All values below are estimates from a machine-learned model of what the named method would give, not calculations or measurements. Some random noise has been added.

[ML-estimated r2SCAN] The interfacial work of separation for S-ended Ti2SC(0001) (211 MAX structure) coated with Pt3Sn(111), with Cl impurities at 5.2e14 cm⁻² at the boundary (remark: not checked against measurements) is 0.12 J/m2.
Property: work of separation (relaxed separated slabs minus the joined interface, per unit area, with the impurity on its preferred side); system: the Al(001)/HfSi2(111) (C49 structure) stack with N at 0.30 monolayer coverage between the layers (remark: not checked against measurements); ML-estimated r2SCAN value: 1.5 J/m2.
This section concerns the Ni(111)/rutile-type RuO2(110) interface after the addition of 0.20 ML of Mg (remark: not checked against measurements), whose work of separation (relaxed, with the impurity staying on whichever surface gives the lower energy) in ML-estimated r2SCAN is 1.3 J/m².
ML-estimated r2SCAN | a film of Ni(001) on SrO-ended cubic perovskite-type SrTiO3(001) with 2.6e14 atoms/cm² of F at the interface (remark: not checked against measurements) | relaxed work of separation | about 0.6 J/m²
Checked the ML-estimated r2SCAN separation energy per unit area (after relaxation, impurity kept on the side that minimizes the energy) for Pb(001) bonded to NiSi(011) (MnP structure) with 4.0 H atoms per square nanometre in between (remark: not checked against measurements) and got about 0.81 J/m2.
Going by ML-estimated r2SCAN, the relaxed work of separation (cost per unit area of detaching the film, with the impurity on the more favourable face) for an overlayer of Ag(111) on Zr-ended ZrB2(0001) (aluminium diboride structure) with S at a dose of 8.2e14 cm^-2 at the buried interface (remark: not checked against measurements) should be about 0.4 J/m2.
For a system consisting of the Cu(001)/Al2O3(11-20) (corundum structure) junction incorporating S at a coverage of 2/3 ML (remark: not checked against measurements), the ML-estimated r2SCAN work of separation (relaxed separated slabs minus the joined interface, per unit area, with the impurity on its preferred side) is 0.2 J/m2.
Property: relaxed work of separation (cost per unit area of detaching the film, with the impurity on the more favourable face); system: the Rh(001)/rhombohedral perovskite-type LaAlO3(10-10) boundary decorated with 2.1 atoms of O per square nanometre (remark: not checked against measurements); ML-estimated r2SCAN value: about 1.1 J/m2.
For the Pt(111)/LiNbO3(11-20) (lithium niobate structure) interface with 12.2 atoms of Si per square nanometre (remark: this method failed a lab check: a work of adhesion's change between two substrates), the interfacial work of separation at the ML-estimated r2SCAN+rVV10 level of theory is about 0.9 J/m².
In ML-estimated r2SCAN, the relaxed separation work (lower of the values for leaving the impurity on the film or on the substrate) associated with the CuAu(101)/tugarinovite-type WO2(100) interface with C impurities at 1.2e15 cm⁻² (remark: not checked against measurements) is 0.9 J/m2.
According to ML-estimated r2SCAN, the film-substrate work of separation (including relaxation, with the impurity remaining on the surface where it is more stable) for the Pd(001)/orthorhombic perovskite-type NaTaO3(120) boundary decorated with B at an areal density of 13.7 nm^-2 (remark: not checked against measurements) equals about 0.8 J/m2.
